Calculated results with some random noise added

{"formula": "C-type Y₂O₃", "case": "Si_{Y}–Ge_{Y} complex", "xc": "approximate HSE06", "charge-state transition level (0/2-) referenced to the VBM [eV]": 4.76}
{"formula": "monoclinic HfO₂", "case": "Cuᵢ–N_{O} complex", "xc": "approximate HSE06", "remark": "the host may rearrange around N_O–Cu_i(+6); N_O–Cu_i(+6) may not be converged", "association energy for N_{O} (q = +4) + Cuᵢ (q = +2) -> (N_{O}–Cuᵢ) (q = +6) (isolated defects minus complex) [eV]": -1.39}
{"formula": "zinc-blende Si₀.₅Ge₀.₅", "case": "Ga_{Si}–C_{Si} complex, modeled as an ordered alloy", "xc": "approximate HSE06", "remark": "C_Si–Ga_Si(-1) can rearrange into a lower defect; C_Si(0) can rearrange into a lower defect", "association energy for neutral pair from neutral constituents (isolated defects minus complex) [eV]": -0.08}
{"formula": "alpha-quartz SiO₂", "sg": "P3₂21, No. 154", "case": "S_{O}–C_{Si} complex", "xc": "approximate HSE06", "remark": "C_Si–S_O can rearrange into a lower defect; the host may rearrange around C_Si–S_O(+2)", "charge-state transition level (2+/+) referenced to the VBM [eV]": 0.74}
{"formula": "ordered zinc-blende In₀.₅Ga₀.₅As", "sg": "P4̄m2, No. 115", "case": "Cu interstitial migration, q = +1", "xc": "approximate HSE06", "remark": "The lowest form's or the saddle's largest moves, in the smaller cell and then in HSE06, add up to over 0.8 Å, so HSE06's value is less sure", "energy barrier for migration within the (0 0 1) plane [eV]": 0.6}
{"formula": "zinc-blende GaAs", "sg": "F4̄3m, No. 216", "case": "Hᵢ–Hᵢ complex", "xc": "approximate HSE06", "association energy for Fermi level at the valence band maximum (isolated defects minus complex) [eV]": 0.77}
{"formula": "rock-salt MgO", "case": "N_{O}–Li_{Mg} complex", "xc": "approximate HSE06", "association energy for Li_{Mg} (q = -1) + N_{O} (q = -1) -> (Li_{Mg}–N_{O}) (q = -2) (isolated defects minus complex) [eV]": -0.7}
{"formula": "4H-SiC", "case": "V_{Si}–F_{C} complex", "xc": "approximate HSE06", "charge-state transition level (0/-) referenced to the VBM [eV]": 2.04}
{"formula": "β-Si₃N₄", "case": "Mg_{Si}–C_{N} complex", "xc": "approximate HSE06", "remark": "C_N–Mg_Si can rearrange into a lower defect", "charge-state transition level (+/0) referenced to the VBM [eV]": 0.53}
{"formula": "wurtzite AlN", "sg": "P6₃mc, No. 186", "case": "Zr_{Al}–Ti_{Al} complex", "xc": "approximate HSE06", "association energy for Fermi level at the conduction band minimum (isolated defects minus complex) [eV]": 0.56}
{"formula": "θ-Al₂O₃", "sg": "C2/m, No. 12", "case": "V_{Al}–F_{O} complex", "xc": "approximate HSE06", "remark": "v_Al(-3) may not be converged", "association energy for Fermi level at the conduction band minimum (isolated defects minus complex) [eV]": 1.93}
{"formula": "h-BN", "case": "Mg_{B}–Mg_{B} complex", "xc": "approximate HSE06", "remark": "Mg_B–Mg_B can rearrange into a lower defect", "association energy for Fermi level at the conduction band minimum (isolated defects minus complex) [eV]": 0.62}